Crystal  Symmetry  Theory  Cohesive energy with spin-orbit coupling [eV/atom]
Pd8Pt2Ag  C2/m  ML-r2SCAN  4.24
Pd-Nb-Pt compound PdNbPt  Fmm2  ML-r2SCAN  5.82
BaSbO$_{2}$Br  P2$_{1}$  ML-r2SCAN  4.46
TiMoN$_{2}$Br$_{2}$  Pmm2  ML-r²SCAN+rVV10  5.03
TiPd2Ir  I4/mmm  ML-r2SCAN  5.39
CrCaTeO$_{6}$  C2/c  ML-r2SCAN  4.80
Ni-Cr-In compound NiCrIn$_{5}$  P4/mmm  ML-r2SCAN  2.74
La₂CeHfN₄  P2/m, No. 10  ML-r2SCAN  6.24